1. In4GeS4 (Pa-3, No. 205): ML-r2SCAN (remark: without LO-TO splitting) highest-frequency Γ mode without LO–TO splitting 327 cm^-1